Calculated results with some random noise added

crystal; symmetry; case; theory; remark; result
ZnS; F-43m; Ru interstitial in the 0 charge state, zinc-blende, unpaired electrons: 2; approximate r2SCAN; -; rate-limiting migration barrier (in all three dimensions) 0.9 eV
ZnSe; -; +2 state of Mg_int, zinc-blende; approximate HSE06; -; migration barrier (in all three dimensions) 0.7 eV
orthorhombic Si2N2O; -; Sb in interstitial configuration with charge -1; approximate r2SCAN; -; diffusion barrier (along [0 0 1]) 0.93 eV
anatase TiO2; -; S_O–V_O pair [+2]; approximate HSE06; -; migration barrier (in all three dimensions) 2.2 eV
HfO2; -; interstitial Mo atom with charge +2, monoclinic, unpaired electrons: 2; approximate HSE06; -; rate-limiting migration barrier (along [1 0 1]) 3.2 eV
Al2O3; R-3c; Pd migration by the interstitial mechanism, corundum, charge +2, unpaired electrons: 2; approximate r2SCAN; "If the spin changes on the way, to 0 unpaired electrons, the barrier in r2SCAN could be as low as 2.42 eV; If the spin changes on the way, to 0 unpaired electrons, the barrier in HSE06 could be as low as 2.41 eV"; long-range migration barrier (in all three dimensions) 3.31 eV
ZnO; -; F_O–V_O pair in the +1 charge state, wurtzite; approximate r2SCAN; -; diffusion barrier (within the (0 0 1) plane) 2.65 eV
Ge; Fd-3m; interstitial Mo atoms carrying total charge +1, diamond-cubic, unpaired electrons: 1; approximate r2SCAN; "The search reached its limit of time before it had tried every likely hop, so a lower path is likelier than usual; The program warned of excitonic_instability at the lowest form or on the highest hop, so an electronic state may not be the lowest; If the spin changes on the way, to 3 unpaired electrons, the barrier in r2SCAN could be as low as 0.68 eV; If the spin changes on the way, to 5 unpaired electrons, the barrier in r2SCAN in the smaller cell could be as low as 0.83 eV"; migration energy (in all three dimensions) 1.1 eV